Machine-learning estimates, not calculations

m-HfO₂, tin–lithium defect pair (Sn_Hf–Li_Hf)
functional: ML-estimated HSE06
remark: shallow levels aren't counted
(-/0) charge transition level above the VBM: 1.1 eV

α-quartz O₂Si (space group P3₂21), phosphorus–silver defect pair (P_Si–Ag_Si)
functional: ML-estimated HSE06
association energy (positive if bound) for (Ag_Si-P_Si)• formed from Ag_Si× + P_Si•: 0.92 eV

monoclinic O₂Zr (space group P2₁/c), iron–calcium defect pair (Fe_Zr–Ca_Zr)
functional: surrogate HSE06
association energy (positive if bound) for Fermi level at the host's own trapped hole's level: 0.53 eV

diamond cubic Si (space group Fd-3m), Ag on Si's site next to In on Si's site
functional: ML-HSE06
remark: shallow levels aren't counted
(-/0) charge transition level above the VBM: 0.67 eV

cubic CSi (space group F4̄3m), diffusion of silicon-site vanadium via silicon vacancies, 3C, 1- charge state
functional: ML-predicted r2SCAN
migration barrier: 4.46 eV

alpha-quartz GeO2 (space group P3121), Lu on Ge's site next to N on O's site
functional: ML-HSE06
association energy (positive if bound) for (Lu_Ge-N_O)′′ formed from Lu_Ge′ + N_O′: -1.23 eV

monoclinic HfO₄Zr (space group Pc), oxygen–phosphorus defect pair (Oᵢ–P_O), an ordered alloy
functional: ML-HSE06
remark: shallow levels aren't counted
(-/+) charge transition level above the VBM: 3.09 eV

alpha-Al2O3 (space group R-3c), Ca on Al's site next to interstitial F
functional: ML-predicted HSE06
remark: shallow levels aren't counted
(-/0) charge transition level above the VBM: 1.49 eV

hexagonal AlN (space group P6₃mc), diffusion of nitrogen-site tellurium via nitrogen vacancies, wurtzite, 4+ charge state
functional: ML-r2SCAN
migration barrier: 3.45 eV

cubic AsGa, nitrogen–germanium defect pair (N_As–Ge_Ga)
functional: ML-estimated HSE06
remark: shallow levels aren't counted
(0/+) charge transition level above the VBM: 1.09 eV

h-BN (space group P63/mmc), Mg on B's site next to a vacancy of N
functional: ML-HSE06
remark: shallow levels aren't counted
(-/0) charge transition level above the VBM: 4.35 eV

monoclinic GaInO₄Zn (space group P2/m), strontium–antimony defect pair (Sr_In–Sb_Ga), an ordered alloy
functional: estimated HSE06
association energy (positive if bound) for (Sb_Ga-Sr_In)• formed from Sb_Ga•• + Sr_In′: 0.6 eV

β-N₄Si₃, hydrogen–scandium defect pair (Hᵢ–Sc_Si)
functional: ML-estimated HSE06
association energy (positive if bound) for (Sc_Si-Hᵢ)′′ formed from Sc_Si′ + Hᵢ′: -0.18 eV